Crystal, Symmetry, Case, Functional, "Isotopically pure average lattice thermal conductivity at 300 K (r2SCAN, BTE) [W m-1 K-1]"
cesium orthophosphate, "Pnma, orthorhombic", temperature: 300, ML-r2SCAN, 0.5